Surrogate-model predictions

When the barium-magnesium pair (BaZr–MgZr) in monoclinic ZrO2 is calculated with surrogate HSE06, the binding energy (> 0 is attractive) for Ba_{Zr}^0 + Mg_{Zr}^0 ⇌ (Ba_{Zr}–Mg_{Zr})^0 is 1.62 eV.

When the arsenic-sodium pair (As_{Al}–Na_{i}) in wurtzite AlN [P6_3mc, no. 186] is calculated with ML-predicted HSE06, the binding energy (> 0 is attractive) for As_{Al}^2+ + Na_{i}^+ ⇌ (As_{Al}–Na_{i})^3+ is -1.1 eV.

We ran ML-HSE06 on the niobium-scandium pair (NbGa–ScGa) in wurtzite GaN and found that its binding energy (> 0 is attractive) for Fermi energy at the conduction band edge is 0.22 eV.

We ran ML-predicted HSE06 on the silicon-tin pair (SiW–SnW) in 2H-WSe2 [P6_3/mmc, no. 194] and found that its binding energy (> 0 is attractive) for neutral defects is 0.15 eV.

When the bismuth-cobalt pair (Bi_{Si}–Co_{i}) in diamond cubic Si [Fd-3m, no. 227] is calculated with ML-estimated HSE06, the binding energy (> 0 is attractive) for Bi_{Si}^+ + Co_{i}^+ ⇌ (Bi_{Si}–Co_{i})^2+ is -0.42 eV.

When Fe on Hf's site next to interstitial H in HfZrO4 [Pc] (an ordered alloy) is calculated with surrogate HSE06, the binding energy (> 0 is attractive) for Fe_{Hf}^- + H_{i}^+ ⇌ (Fe_{Hf}–H_{i})^0 is 0.44 eV.

We ran ML-HSE06 on the chlorine-nitrogen pair (ClC–NC) in zinc-blende SiC and found that its binding energy (> 0 is attractive) for neutral defects is 0.19 eV.

When the iodine-titanium pair (IO–TiGa) in β-Ga2O3 [C2/m, no. 12] is calculated with ML-estimated HSE06, the binding energy (> 0 is attractive) for I_{O}^+ + Ti_{Ga}^+ ⇌ (I_{O}–Ti_{Ga})^2+ is -0.5 eV.